{"formula": "Hf4Ni7PdO16", "sg": "Imm2, No. 44", "case": "neutral oxygen vacancy, O-rich chemical potentials", "xc": "ML-r²SCAN+U", "defect formation energy [eV]": 3.44}
{"formula": "Ra5SiS5", "sg": "C2/m, No. 12", "case": "neutral sulfur vacancy, S-rich chemical potentials", "xc": "ML-DFT (r2SCAN)", "defect formation energy [eV]": 4.60}
{"formula": "CsSbSe3", "sg": "C2/c, No. 15", "case": "neutral antimony vacancy, Sb-rich chemical potentials", "xc": "ML-r²SCAN+rVV10", "defect formation energy [eV]": 1.63}
{"formula": "Sr4FeGaO7", "sg": "P63/mmc, No. 194", "case": "neutral gallium vacancy, Ga-rich chemical potentials", "xc": "ML-DFT (r2SCAN)", "defect formation energy [eV]": 6.65}
{"formula": "Mg3Cr2Ru18", "sg": "Fd-3m, No. 227", "case": "neutral magnesium vacancy, Mg-rich chemical potentials", "xc": "ML-DFT (r2SCAN)", "defect formation energy [eV]": 2.38}
{"formula": "TiGe3Ir8O24", "sg": "C2, No. 5", "case": "neutral iridium vacancy, Ir-rich chemical potentials", "xc": "ML-DFT (r2SCAN)", "defect formation energy [eV]": 2.99}
{"formula": "MnLuF5", "sg": "Cmcm", "case": "neutral F vacancy, F-rich", "xc": "ML-r²SCAN+U", "defect formation energy [eV]": 6.45}
{"formula": "Cu2Pd3Te4", "sg": "R-3m, No. 166", "case": "neutral copper vacancy, Cu-rich chemical potentials", "xc": "ML-r²SCAN+rVV10", "defect formation energy [eV]": 0.27}
{"formula": "NiRu5Ga6", "sg": "Immm, No. 71", "case": "neutral ruthenium vacancy, Ru-rich chemical potentials", "xc": "ML-DFT (r2SCAN)", "defect formation energy [eV]": 0.59}
{"formula": "Sr24Al7N23", "sg": "P4mm", "case": "neutral N vacancy, N-rich", "xc": "ML-DFT (r2SCAN)", "defect formation energy [eV]": 0.71}
{"formula": "ScTi2Mn", "sg": "Pmmn, No. 59", "case": "neutral scandium vacancy, Sc-rich chemical potentials", "xc": "ML-DFT (r2SCAN)", "defect formation energy [eV]": 2.30}
{"formula": "Hf4Mg20Ge5Sb15", "sg": "P63mc", "case": "neutral Sb vacancy, Sb-rich", "xc": "ML-DFT (r2SCAN)", "defect formation energy [eV]": 2.04}
{"formula": "PaSbO5", "sg": "C2/c, No. 15", "case": "neutral oxygen vacancy, O-rich chemical potentials", "xc": "ML-DFT (r2SCAN)", "defect formation energy [eV]": 3.39}
{"formula": "Cs2Mo2O7", "sg": "P-1", "case": "neutral O vacancy, O-rich", "xc": "ML-r²SCAN+U", "defect formation energy [eV]": 4.08}
{"formula": "MgNiMnO(PO4)2", "sg": "Pnma", "case": "neutral O vacancy, O-rich", "xc": "ML-r²SCAN+U", "defect formation energy [eV]": 2.06}
{"formula": "La6Cd23Sb", "sg": "Fm-3m, No. 225", "case": "neutral cadmium vacancy, Cd-rich chemical potentials", "xc": "ML-DFT (r2SCAN)", "defect formation energy [eV]": 0.70}
{"formula": "FeTa2S6", "sg": "Cm, No. 8", "case": "neutral tantalum vacancy, Ta-rich chemical potentials", "xc": "ML-r²SCAN+rVV10", "defect formation energy [eV]": 6.66}
{"formula": "V3S4", "sg": "P63/m", "case": "neutral V vacancy, V-rich", "xc": "ML-r²SCAN+rVV10", "defect formation energy [eV]": 3.06}
{"formula": "LiCa2Si", "sg": "Fm-3m, No. 225", "case": "neutral silicon vacancy, Si-rich chemical potentials", "xc": "ML-DFT (r2SCAN)", "defect formation energy [eV]": 2.41}
{"formula": "CaNi2O4", "sg": "P-1", "case": "neutral O vacancy, O-rich", "xc": "ML-r²SCAN+U", "defect formation energy [eV]": 1.83}
{"formula": "ThAl2", "sg": "Fd-3m", "case": "neutral Th vacancy, Th-rich", "xc": "ML-DFT (r2SCAN)", "defect formation energy [eV]": 2.65}
{"formula": "AgAl31O48", "sg": "R3, No. 146", "case": "neutral oxygen vacancy, O-rich chemical potentials", "xc": "ML-DFT (r2SCAN)", "defect formation energy [eV]": 1.92}
{"formula": "NbVAs2", "sg": "P4mm, No. 99", "case": "neutral vanadium vacancy, V-rich chemical potentials", "xc": "ML-DFT (r2SCAN)", "defect formation energy [eV]": 1.94}
{"formula": "YPr2O6", "sg": "P21/c, No. 14", "case": "neutral yttrium vacancy, Y-rich chemical potentials", "xc": "ML-DFT (r2SCAN)", "defect formation energy [eV]": 12.23}
{"formula": "CaY2PdO5", "sg": "P4/mbm, No. 127", "case": "neutral oxygen vacancy, O-rich chemical potentials", "xc": "ML-DFT (r2SCAN)", "defect formation energy [eV]": 3.64}
{"formula": "CuTlSe2", "sg": "I-42d, No. 122", "case": "neutral thallium vacancy, Tl-rich chemical potentials", "xc": "ML-DFT (r2SCAN)", "defect formation energy [eV]": 1.85}
{"formula": "CoNi3Ir2", "sg": "Cmmm", "case": "neutral Co vacancy, Co-rich", "xc": "ML-DFT (r2SCAN)", "defect formation energy [eV]": 1.65}
{"formula": "LiPr2(CN2)2Br3", "sg": "C2/c, No. 15", "case": "neutral praseodymium vacancy, Pr-rich chemical potentials", "xc": "ML-DFT (r2SCAN)", "defect formation energy [eV]": 10.81}
{"formula": "orthorhombic W2C", "case": "neutral tungsten vacancy, W-rich chemical potentials", "xc": "ML-DFT (r2SCAN)", "defect formation energy [eV]": 1.54}
{"formula": "Cs2Ca4SiAs2", "sg": "I4/mmm", "case": "neutral Si vacancy, Si-rich", "xc": "ML-r²SCAN+rVV10", "defect formation energy [eV]": 2.75}
{"formula": "Sr3ZrO6", "sg": "P21/c, No. 14", "case": "neutral oxygen vacancy, O-rich chemical potentials", "xc": "ML-DFT (r2SCAN)", "defect formation energy [eV]": 0.78}
{"formula": "MnGa2Se2S2", "sg": "P1, No. 1", "case": "neutral sulfur vacancy, S-rich chemical potentials", "xc": "ML-DFT (r2SCAN)", "defect formation energy [eV]": 2.92}